Estimates from a network trained on simulations (not calculations)

Calculations on AsMnVO₆ (P2/c, No. 13) with ML-r2SCAN+U yield a hole density of states mass of 5 m_e.
With ML-r2SCAN+rVV10, we obtain for C₆H₈FNO₂ (P4₁, No. 76) a hole density of states mass of 17 m_e.
With ML-r2SCAN+rVV10, we obtain for K₃BeTi₆Cl₁₅ (C2/c, No. 15) a hole density of states mass of 10 m_e.
Calculations on PdNpCl₆ (C2/m, No. 12) with ML-r2SCAN+rVV10 yield a hole density of states mass of 7 m_e.
Calculations on ordered Rb₀.₅K₀.₅LiO (Pcca, No. 54) with ML-r2SCAN+rVV10 yield a hole density of states mass of 8 m_e.
Calculations on Si₈H₁₈N₂NiAs₂S₂ (P2₁/c, No. 14) with ML-r2SCAN+rVV10 yield a hole density of states mass of 6 m_e.
Calculations on Y₂ZnS₄ (Pnma, No. 62) with ML-r²SCAN yield a hole density of states mass of 1.1 m_e.
Calculations on NH₄HF₂ (Pmna, No. 53) with ML-r2SCAN+rVV10 yield a hole density of states mass of 14 m_e.
With ML-r²SCAN, we obtain for ordered CaIn₀.₅Al₁.₅O₄ (R3m, No. 160) a hole density of states mass of 9 m_e.
Calculations on Tl6MnBr8 (Fm-3m) with ML-r2SCAN+rVV10 yield a hole density of states mass of 1.2 m_e.
Calculations on tetragonal TaO(PO₄) with ML-r²SCAN yield a hole density of states mass of 6 m_e.
Calculations on Fr₂RbGaF₆ (Fm-3m, No. 225) with ML-r²SCAN yield a hole density of states mass of 33 m_e.
With ML-r2SCAN+rVV10, we obtain for C₁₃H₁₈ClNO (P2₁, No. 4) a hole density of states mass of 10 m_e.
Calculations on Sr₂CoSi₂O₇ (C2/c, No. 15) with ML-r2SCAN+U yield a hole density of states mass of 13 m_e.
Calculations on K₉Y₃In₄Bi₆S₂₄ (C2/m, No. 12) with ML-r2SCAN+rVV10 yield a hole density of states mass of 3.1 m_e.
Calculations on Rb₃SrCrWF₁₂ (P-1, No. 2) with ML-r2SCAN+rVV10 yield a hole density of states mass of 18 m_e.